{"formula": "ZrSiO4(110)/RbHoSe2(10-14) heterointerface", "xc": "ML-r²SCAN+rVV10 with HSE06 band edges", "remark": "4f levels left out", "ΔE_v (ZrSiO4 relative to RbHoSe2) [eV]": -3.82}
{"formula": "Pnnm OsSb2(110) on F-43m InP(100)", "xc": "ML-r²SCAN+rVV10 with HSE06 band edges", "ΔE_v (OsSb2 relative to InP) [eV]": 0.13}
{"formula": "RbLaSe2(0001)/GaAs(111)B heterointerface", "xc": "ML-r²SCAN+rVV10 with HSE06 band edges", "ΔE_v (RbLaSe2 relative to GaAs) [eV]": -1.37}
{"formula": "polar orthorhombic ZrO2(110)/YScO3(100) heterointerface, coincidence cell 2", "xc": "ML-r²SCAN+rVV10 with HSE06 band edges", "ΔE_v (ZrO2 relative to YScO3) [eV]": -0.13}
{"formula": "trigonal Si3N4(10-10)/InP(110) heterointerface", "xc": "ML-r²SCAN+rVV10 with HSE06 band edges", "ΔE_v (Si3N4 relative to InP) [eV]": -1.27}
{"formula": "YOF(0001)/Cu2ZnSnS4(100) heterointerface", "xc": "ML-r²SCAN+rVV10 with HSE06 band edges", "ΔE_v (YOF relative to Cu2ZnSnS4) [eV]": -1.33}
{"formula": "Pnna GeAsSe(001) on R-3m NaHoS2(0001)", "xc": "ML-r²SCAN+rVV10 with HSE06 band edges", "remark": "4f levels left out", "ΔE_v (GeAsSe relative to NaHoS2) [eV]": -1.45}
{"formula": "AgGaS2(110)/BaO(100) heterointerface", "xc": "ML-r²SCAN+rVV10 with HSE06 band edges", "ΔE_v (AgGaS2 relative to BaO) [eV]": -0.21}
{"formula": "GeSe(100)/Ag2BaSnSe4(010) heterointerface, coincidence cell 2", "xc": "ML-r²SCAN+rVV10 with HSE06 band edges", "ΔE_v (GeSe relative to Ag2BaSnSe4) [eV]": 0.02}
{"formula": "ZnO(10-10)/Ba2BiSbO6(10-14) heterointerface, coincidence cell 2", "xc": "ML-r²SCAN+rVV10 with HSE06 band edges", "ΔE_v (ZnO relative to Ba2BiSbO6) [eV]": -0.97}
{"formula": "TiS2(0001)/CaWO4(112) heterointerface", "xc": "ML-r²SCAN+rVV10 with HSE06 band edges", "ΔE_v (TiS2 relative to CaWO4) [eV]": 2.25}
{"formula": "InAs(110)/MgO2H2(0001) heterointerface", "xc": "ML-r²SCAN+rVV10 with HSE06 band edges", "ΔE_v (InAs relative to MgO2H2) [eV]": 0.60}
{"formula": "Te(10-10)/rhombohedral MoS2(0001) heterointerface", "xc": "ML-r²SCAN+rVV10 with HSE06 band edges", "ΔE_v (Te relative to MoS2) [eV]": 0.86}
{"formula": "AgGaSe2(103)/MgAl2O4(100) heterointerface", "xc": "ML-r²SCAN+rVV10 with HSE06 band edges", "ΔE_v (AgGaSe2 relative to MgAl2O4) [eV]": 3.31}
{"formula": "K2PdCl4(001)/MnF2(110) heterointerface", "xc": "ML-r²SCAN+rVV10 with HSE06 band edges", "ΔE_v (K2PdCl4 relative to MnF2) [eV]": 1.23}
{"formula": "RbGeI3(110)/RbNdO2(10-14) heterointerface", "xc": "ML-r²SCAN+rVV10 with HSE06 band edges", "remark": "4f levels left out", "ΔE_v (RbGeI3 relative to RbNdO2) [eV]": 0.86}